formula	symmetry	theory	result
Rh(001) on Sc2O3(110) (bixbyite structure)	-	ML-r2SCAN+rVV10 with HSE06 band edges	n-type barrier height 2.64 eV
BaTa3In3Fe2Ge3S19(121) surface	P-1	ML-r2SCAN+rVV10	γ_surf 0.40 J/m²